Machine-learning estimates, not calculations

formula	functional	remark	result
Ni(001)/B-terminated ReB2(0001) (rhenium diboride type) stack	ML-estimated r2SCAN+rVV10	this method has passed no lab check, and failed one on pairs that react	interface separation energy 4.51 J m-2
Pnma NiSi(111) on Fm-3m Pd(111)	ML-estimated r2SCAN+rVV10	-	work of separation per unit area 4.45 J m-2